Machine-learning estimates, not calculations

| compound | system | functional | binding energy with the Fermi level at the conduction band's bottom [eV] |
|---|---|---|---|
| polar orthorhombic HfO2 | Al at a site normally held by Hf paired with the Te-on-O substitution at nearest-neighbour distance | surrogate HSE06 | 0.82 |